{"formula": "amorphous N57Si43 oxynitride with 8% N", "xc": "ML-DFT-r2SCAN", "remark": "a learned potential made the glass", "static dielectric constant": 5.64}
{"formula": "YPt3/GaN(000-1) contact", "xc": "ML-DFT-r2SCAN", "interfacial energy γ [J m⁻²]": 1.03}
{"formula": "rock salt-type NaCl(001)/Ba(110) interface", "xc": "ML-r2SCAN+rVV10 with HSE06 band edges", "n-type barrier height [eV]": 0.87}
{"formula": "amorphous 26.6In2O3–45.6SnO2–15.2ZnO–12.7WO3 (mol%)", "xc": "ML-r2SCAN+rVV10", "remark": "a learned potential made the glass", "formation energy E_f [eV per atom]": -1.82}
{"formula": "amorphous P58Si42", "xc": "ML-DFT-r2SCAN", "remark": "a learned potential made the glass", "formation energy E_f [eV per atom]": -0.04}
{"formula": "rhombohedral La4Be2As2RuSeS11", "sg": "R3m", "xc": "ML-DFT-r2SCAN", "electron effective mass [m_0]": 0.80}
{"formula": "tetragonal Sr6Lu2Se9 (strontium lutetium selenide)", "sg": "P-4n2", "case": "(100) facet", "xc": "ML-DFT-r2SCAN", "E_vac − E_VBM [eV]": 4.86}
{"formula": "monoclinic Lu2Zn2O5 (lutetium zinc oxide)", "sg": "C2/m", "case": "oxygen-site chlorine", "xc": "ML-r2SCAN with HSE06 band edges", "remark": "further charges may be stable", "transition level ε(+/0) measured from the VBM [eV]": 3.86}